Estimates for ideal, clean interfaces

When a film of WTe2(001) on MgO(100) is calculated with ML-estimated r2SCAN+rVV10 (remark: this method failed a lab check: work of separation), the ideal work of separation (W_sep) is 0.38 J/m^2.